These calculated values have been blurred a little, so none is exact

crystal & system & theory & binding energy evaluated at the host's own trapped hole's level [eV] \\
\hline
monoclinic HfO2 & Lu-on-Hf substitution next to a vacancy on the O sublattice & approximate HSE06 & 0.65 \\